Surrogate-model predictions for materials that may not exist

compound & space group & case & functional & remark & result \\
\hline
SrZrO$_3$–K$_{0.5}$Na$_{0.5}$SbO$_3$ heterointerface, (001) orientation, at the in-plane lattice constant of GdScO$_3$ & - & - & an ML model of a dielectric-dependent hybrid with spin–orbit coupling & this method failed a lab check & electron barrier from the first layer into the second -3.84 eV \\
tetragonal Be$_4$N$_2$HF & I-42m & - & ML-r2SCAN+rVV10 & - & electron effective mass 0.58 m_e \\
orthorhombic Ba$_2$Zr$_3$Nb$_4$O$_{18}$(110) surface & Immm & - & an ML model of the study of adsorption in HSE06 (starting from r2SCAN's structures) & - & adsorption energy of CO by HSE06 -0.48 eV \\
orthorhombic GeRuO$_4$ & Cmmm & - & ML-r²SCAN & - & shear modulus 126 GPa \\
non-crystalline Hf$_{21.8}$Si$_{6.2}$Ta$_{4.6}$O$_{67.4}$ & - & - & ML-r2SCAN+rVV10 & a learned potential made the glass & density 7.81 g/cm³ \\
Hf2SrUO8 & Cmm2 & - & ML-HSE & - & estimated band gap 3.58 eV \\
monoclinic Ag$_2$ZnIn$_2$S$_5$ & Cm & Al at the Zn position (Al$_{\mathrm{Zn}}$) & ML-r2SCAN with HSE06 band edges & further charges may be stable & transition level above valence band (+1/0) 1.20 eV \\
amorphous Ag82Si18 oxide & - & - & ML-r2SCAN+rVV10 & a learned potential made the glass & density 6.64 g/cm³ \\
orthorhombic CsDyZnTe$_3$(010) surface & Cmcm & - & ML-r2SCAN+rVV10 & - & surface energy 0.29 J/m2 \\
CsTmSiS4 & P212121 & - & ML-r2SCAN+rVV10 & without LO-TO splitting & highest zone-center phonon 572 cm-1 \\
ML PbI$_2$ supported on Mo(100) & - & - & ML-r2SCAN+rVV10 & - & unrelaxed work of separation 2.60 J/m² \\
SrCa2Te3 & P-3m1 & (0001) surface & ML-r2SCAN+rVV10 & - & ionization potential 4.13 eV \\
orthorhombic LiMgCoMo$_3$O$_{12}$ & Pna2$_1$ & temperature: 300 & ML-r²SCAN & - & mean lattice thermal conductivity with one isotope of each element at 300 K by the Boltzmann equation in r2SCAN 1.20 W/(m K) \\
crystalline NbRe/HfSiO$_4$ stack, with 4.5 O/nm² at the interface & - & - & ML-r²SCAN & a learned potential made the glass & unrelaxed work of separation 1.82 J/m² \\
non-crystalline Al$_{18.3}$P$_{15.4}$W$_{1.8}$Si$_{1.1}$O$_{42.4}$N$_{20.9}$ & - & - & ML-r2SCAN+rVV10 & a learned potential made the glass & Young's modulus 140 GPa \\
InGaP$_2$(001)/VN interface & - & - & ML-r²SCAN & - & interface energy 0.78 J/m² \\
PbZr on amorphous Al2O3 & - & - & ML-r²SCAN & a learned potential made the glass; this method failed a lab check & effective work function 4.05 eV \\
KTa$_{0.75}$Nb$_{0.25}$O$_3$–CaHf$_{0.25}$Sn$_{0.75}$O$_3$ heterointerface, (001) orientation, at the in-plane lattice constant of GdScO$_3$ & - & - & an ML model of a dielectric-dependent hybrid with spin–orbit coupling & this method failed a lab check & hole barrier from the first layer into the second 0.56 eV \\
triclinic Mg$_3$Zn$_7$Rb$_4$Se$_{15}$ & P1 & neutral missing Mg atom (v$_{\mathrm{Mg}}$), Mg-rich growth conditions & ML-r²SCAN & - & formation energy 4.10 eV \\
HfSn on BeTe(001) & - & - & ML-r²SCAN & - & interface energy 0.52 J/m² \\
Li-doped Pt at 450 K & - & - & ML-r²SCAN & - & free energy of segregation to grain boundaries 0.00 eV \\
diamond(111)/Ni$_4$B$_3$ interface & - & - & ML-r2SCAN with HSE06 band edges & this method failed a lab check & electron barrier 4.44 eV \\
hexagonal Ca$_2$Pt$_6$Si$_3$(31-40) surface & P-62m & - & ML-r²SCAN & - & surface energy 1.32 J/m2 \\
triclinic Na$_2$CuPuCl$_8$ & P-1 & Se at the Cl position (Se$_{\mathrm{Cl}}$) & an ML model of the study of a defect (r2SCAN+rVV10, against HSE06's band edges, with one trapped carrier's self-interaction removed) & further charges may be stable & defect's formation energy in mid-gap, under the growth that favours it 1.41 eV \\
Pb$_2$O$_3$(100) (P2$_1$/c) with a V$_2$GaC(0001) (P6$_3$/mmc) overlayer & - & - & ML-r2SCAN+rVV10 with HSE06 band edges & this method failed a lab check & electron barrier 0.54 eV \\
hexagonal K$_2$Ni$_2$Si$_2$O$_7$(10-12) surface & P6$_3$/mcm & from the bulk band edges & ML-r2SCAN+U & - & ionization potential 5.88 eV \\
BaCdTeAsP & Cc & - & ML-r²SCAN & - & static dielectric constant 16.3 \\
triclinic Sr$_5$Mg$_{10}$Te$_3$Se$_4$S$_8$ & P-1 & - & ML-r2SCAN and r2SCAN+rVV10 & - & static dielectric constant 13.2 \\
non-crystalline gallium-germanium-silicon-selenium (18 at.% Ga, 40 at.% Ge, 28 at.% Si and 14 at.% Se) & - & - & ML-r2SCAN+D3 & a learned potential made the glass & formation energy -0.21 eV/atom \\
monoclinic CaLa$_5$Te$_6$(20-3) surface & C2/m & - & ML-r2SCAN+rVV10 & - & work function 2.84 eV \\
TbCrC2 & Pnma & neutral C vacancy, C-rich & ML-r²SCAN & - & formation energy 0.66 eV \\
V/HfSiO$_4$ stack & - & - & ML-r²SCAN & a learned potential made the glass; this method failed a lab check & effective work function 4.08 eV \\